Surrogate-model predictions

According to ML-estimated r2SCAN+rVV10, HoRh (100) [Pm-3m] with a Ni3Se2 (01-12) [R32] overlayer has a work of separation of 2.86 J m⁻².